# Output of a DFT surrogate for possibly hypothetical materials (not first-principles results)

trigonal Sb4SiTe7(0001) surface (space group P-3m1, No. 164)
functional: ML-RPBE
adsorption energy of H by RPBE: 0.77 eV

rhombohedral Mg4Y2C3Se(0001) surface (space group R-3m, No. 166)
functional: an ML model of the study of adsorption in HSE06 (starting from r2SCAN+rVV10's structures)
adsorption energy of S by HSE06: -1.73 eV

trigonal BaCo3Pd2(10-12) surface (space group P-3m1, No. 164)
functional: an ML model of the study of adsorption in HSE06 (starting from r2SCAN+rVV10's structures)
adsorption energy of O by HSE06: -0.69 eV

Ti2Bi (space group P-62m), (11-21) surface
functional: an ML model of the study of adsorption in HSE06+D4 (starting from r2SCAN's structures)
adsorption energy of H by HSE06+D4: -1.35 eV

tetragonal Ni4Ag8Ba(100) surface (space group I4/mmm, No. 139)
functional: ML-RPBE
adsorption energy of H by RPBE: -0.29 eV

orthorhombic Pt2RhTe2(010) surface (space group Ibam, No. 72)
functional: ML-RPBE
adsorption energy of H by RPBE: 0.08 eV

monoclinic PdHgFe2O4(10-2) surface (space group P2/m, No. 10)
functional: ML-r2SCAN
adsorption energy of OH by r2SCAN: 0.49 eV

hexagonal NiIn7Ti3Mg2(0001) surface (space group P-6m2, No. 187)
functional: ML-r2SCAN
adsorption energy of CO by r2SCAN: -1.26 eV

orthorhombic SnMg2Se3F2(011) surface (space group Pnma, No. 62)
functional: ML-RPBE
adsorption energy of C by RPBE: 4.56 eV

orthorhombic Pt3La2(010) surface (space group Cmcm, No. 63)
functional: ML-RPBE
adsorption energy of N by RPBE: 0.36 eV

tetragonal AlRhSr4(103) surface (space group I-4, No. 82)
functional: ML-r2SCAN
adsorption energy of H by r2SCAN: -0.75 eV

tetragonal Hf2TiB2(201) surface (space group P4/mbm, No. 127)
functional: ML-r2SCAN
adsorption energy of Cl by r2SCAN: -2.93 eV

orthorhombic Al2HgSe4(100) surface (space group Fddd, No. 70)
functional: an ML model of the study of adsorption in HSE06 (starting from r2SCAN's structures)
adsorption energy of S by HSE06: 0.45 eV

orthorhombic Sn3CoHf2(131) surface (space group Cmmm, No. 65)
functional: ML-r2SCAN
adsorption energy of F by r2SCAN: -2.35 eV

orthorhombic Sn2AlAu2Co3(001) surface (space group Fmmm, No. 69)
functional: ML-RPBE
adsorption energy of O by RPBE: 1.98 eV

trigonal CuRh(0001) surface (space group P-3m1, No. 164)
functional: ML-RPBE
adsorption energy of CO by RPBE: -0.95 eV